Calculated results with some random noise added

approximate hybrid DFT (HSE06) predicts that the Ta–N complex (Ta_Hf–N_i) in monoclinic HfO2 (remark: Ta_Hf–N_i can rearrange into a lower defect; N_i can rearrange into a lower defect) has a binding energy E_b for (Ta_Hf-N_i)^{3+} formed from Ta_Hf^{+} + N_i^{2+} (energy released on pairing) of -0.55 eV.